Rough figures, taken from calculations and perturbed at random.

The value we adopt for the approximate r²SCAN relative energy of the most stable configuration found at 3.56 Å separation (q = 0, closest pair set to zero) of N on O's site next to Si on Al's site in alpha-Al2O3 (R-3c) is about 0.60 eV.
Note that the approximate r²SCAN relative energy of the most stable configuration found at 3.85 Å separation (q = 0, closest pair set to zero) for a pair made of a Mg atom occupying an Al lattice site and a Ge atom occupying an Al lattice site (Mg_Al–Ge_Al) in alpha-Al2O3 (R-3c) is 0.2 eV.
In the approximate r²SCAN description of a pair made of substitutional O and substitutional Be (O_C–Be_C) in cubic diamond (C), the relative energy of the most stable configuration found at 3.56 Å separation (q = 0, closest pair set to zero) is 4.34 eV.
The approximate r²SCAN result for the relative energy of the most stable configuration found at 4.5 Å separation (q = -3, closest pair set to zero) of a pair made of a Zn atom occupying a Ga lattice site and a Li atom occupying a Ga lattice site (Zn_Ga–Li_Ga) in GaN (gallium nitride) is about -0.4 eV.
Method: approximate r²SCAN; property: relative energy of the most stable configuration found at 4.36 Å separation (q = -1, closest pair set to zero); structure: C on Si's site next to Ga on Si's site in 4H-SiC (P63mc); value: 0.1 eV.
The entry for a pair made of the O vacancy and an In atom occupying a Sn lattice site (V_O–In_Sn) in cassiterite (SnO2) records the approximate r²SCAN relative energy of the most stable configuration found at 4.67 Å separation (q = +1, closest pair set to zero) as 0.32 eV.
Within approximate r²SCAN, the relative energy of the most stable configuration found at 4.35 Å separation (q = -2, closest pair set to zero) for a pair made of an Y atom occupying a Hf lattice site and a N atom occupying an O lattice site (Y_Hf–N_O) in zircon-type HfSiO4 comes to -0.4 eV.
Note on a pair made of substitutional Si and substitutional Mg (Si_C–Mg_C) in C (Fd-3m): relative energy of the most stable configuration found at 3.56 Å separation (q = -2, closest pair set to zero) with approximate r²SCAN is -1.55 eV.
Evaluating the relative energy of the most stable configuration found at 4.37 Å separation (q = +2, closest pair set to zero) for a pair made of an O atom occupying a N lattice site and an O atom occupying a N lattice site (O_N–O_N) in AlN (aluminum nitride) with approximate r²SCAN gives about -0.36 eV.
Note that the approximate r²SCAN relative energy of the most stable configuration found at 3.89 Å separation (q = +1, closest pair set to zero) for a pair made of a P atom occupying a Si lattice site and a C atom occupying a Si lattice site (P_Si–C_Si) in β-Si3N4 (P6_3/m) is 0.60 eV.
Note on a pair made of substitutional O and substitutional Mg (O_C–Mg_C) in C (Fd-3m): relative energy of the most stable configuration found at 3.56 Å separation (q = 0, closest pair set to zero) with approximate r²SCAN is about 5.1 eV.
For a pair made of a F atom occupying an O lattice site and a Ba atom occupying a Hf lattice site (F_O–Ba_Hf) in monoclinic HfO2 (P2_1/c), the relative energy of the most stable configuration found at 4.98 Å separation (q = -1, closest pair set to zero) at the approximate r²SCAN level of theory is about 0.79 eV.
Turning to a pair made of a Hf atom occupying a Ga lattice site and a Cl atom occupying an O lattice site (Hf_Ga–Cl_O) in monoclinic Ga2O3, the approximate r²SCAN relative energy of the most stable configuration found at 3.53 Å separation (q = +2, closest pair set to zero) amounts to about -0.45 eV.
Question: For a pair made of a N atom occupying an O lattice site and a F atom occupying an O lattice site (N_O–F_O) in cubic Sc2O3 (Ia-3), what is the relative energy of the most stable configuration found at 4.2 Å separation (q = 0, closest pair set to zero) in approximate r²SCAN? Answer: about -0.01 eV.
Going by approximate r²SCAN, the relative energy of the most stable configuration found at 4.4 Å separation (q = -3, closest pair set to zero) for a pair made of an Y atom occupying a Zr lattice site and a C atom occupying an O lattice site (Y_Zr–C_O) in monoclinic ZrO2 (P2_1/c) should be -0.61 eV.
Checked the approximate r²SCAN relative energy of the most stable configuration found at 4.6 Å separation (q = 0, closest pair set to zero) for a pair made of a N atom occupying an O lattice site and a F atom occupying an O lattice site (N_O–F_O) in HfZrO4 (hafnium zirconium oxide) (Pc, ordered mixed crystal) and got 0.16 eV.
Entry for a pair made of an O atom occupying a S lattice site and a Cl atom occupying a S lattice site (O_S–Cl_S) in 2H-WS2: approximate r²SCAN relative energy of the most stable configuration found at 4.44 Å separation (q = +1, closest pair set to zero) = about 0.06 eV.
Our approximate r²SCAN estimate of the relative energy of the most stable configuration found at 3.9 Å separation (q = 0, closest pair set to zero) for a pair made of a Zr atom occupying a Sc lattice site and a N atom occupying an O lattice site (Zr_Sc–N_O) in bixbyite Sc2O3 is 0.1 eV.
